ML estimates for possibly hypothetical materials.

We ran ML-r2SCAN+rVV10 on amorphous Mg87P7La6 oxide (remark: a learned potential made the glass) and found that its formation energy is -2.9 eV/atom.